ML-HSE06 gives CsMgI3 (P63/mmc) a predicted smallest direct gap of 4.28 eV.
ML-r2SCAN+rVV10 predicts that C2H18MgN2O12S2 (P-1) has a predicted smallest direct gap of 6.30 eV.
ML-r2SCAN+rVV10 gives C13H22O5 (P-1) a predicted smallest direct gap of 4.92 eV.
ML-r2SCAN+U gives Ba3Cu3Sc3PmO12 (I222) (remark: 4f levels left out) a predicted smallest direct gap of 1.81 eV.